At the ML-HSE06 + spin-orbit coupling level, Al0.3125Ga0.6875As/GaSb on InP(001) (remark: this method failed a lab check) shows a conduction-band offset (GaSb minus Al₀.₃₁₂₅Ga₀.₆₈₇₅As) of 0.41 eV.